ordered Mg0.5Cd0.5Te (P-4m2), Pr dopant on a Cd site (PrCd), growth conditions most conducive to defect formation by ML-r²SCAN+rVV10 with HSE06 band edges (remark: further charges may be stable) -> midgap formation energy 1.2 eV
Sc4Cu4Si3SnS16 (C2/c), Si vacancy, in the growth that favours it most by ML-r²SCAN+rVV10 with HSE06 band edges (remark: further charges may be stable) -> midgap formation energy 2.4 eV
RaBe2As2 (I4/mmm), Ba dopant on a Ra site (BaRa) by an ML model of the study of a defect (r²SCAN+rVV10, against HSE06's band edges) (remark: further charges may be stable) -> ΔHf of the defect at EF = E_VBM + Eg/2 in its most favorable growth limit 0.0 eV
AgCuZnSiTe4 (I-4), Ba dopant on an Ag site (BaAg), growth conditions most conducive to defect formation by ML-r²SCAN+rVV10 with HSE06 band edges (remark: further charges may be stable) -> midgap formation energy 2.6 eV
Ta2O5 (Pmmn), interstitial Li atom (Li_i), growth conditions most conducive to defect formation by ML-r²SCAN+rVV10 with HSE06 band edges (remark: further charges may be stable) -> midgap formation energy -1.1 eV
SrBi2O4 (C2/m), Si dopant on a Bi site (SiBi) by an ML model of the study of a defect (r²SCAN+rVV10, against HSE06's band edges) (remark: further charges may be stable) -> ΔHf of the defect at EF = E_VBM + Eg/2 in its most favorable growth limit 1.9 eV
YScO3 (Imma), Dy dopant on a Sc site (DySc), growth conditions most conducive to defect formation by ML-r²SCAN with HSE06 band edges (remark: further charges may be stable) -> midgap formation energy 0.6 eV
Ta4Co5P5 (I-4), S dopant on a P site (SP), growth conditions most conducive to defect formation by ML-r²SCAN with HSE06 band edges (remark: further charges may be stable) -> midgap formation energy 0.7 eV
BiNbO4 (P2/c), Sc on Nb's site by an ML model of the study of a defect (r²SCAN, against HSE06's band edges) (remark: further charges may be stable) -> ΔHf of the defect at EF = E_VBM + Eg/2 in its most favorable growth limit -0.3 eV
InGaP2 (I-42d), Tl on Ga's site, in the growth that favours it most by ML-r²SCAN with HSE06 band edges (remark: further charges may be stable) -> midgap formation energy 0.4 eV
Sr2GeS4 (Ama2), S on Ge's site, in the growth that favours it most by ML-r²SCAN+rVV10 with HSE06 band edges (remark: further charges may be stable) -> midgap formation energy 2.3 eV
Ca3P6O6N8 (P-3), interstitial Ru atom (Ru_i), growth conditions most conducive to defect formation by ML-r²SCAN with HSE06 band edges (remark: further charges may be stable) -> midgap formation energy 4.9 eV